Estimates for ideal, clean interfaces

{"formula": "silicon diselenide (010)/zinc orthostannate (001) [spinel (100)] stack", "xc": "ML-predicted r²SCAN+rVV10", "work per unit area to separate the interface into two free surfaces [J m-2]": 0.43}
{"formula": "bismuth oxide (010)/aluminum antimonide (110) stack", "xc": "ML-predicted r²SCAN+rVV10", "work per unit area to separate the interface into two free surfaces [J m-2]": 0.4}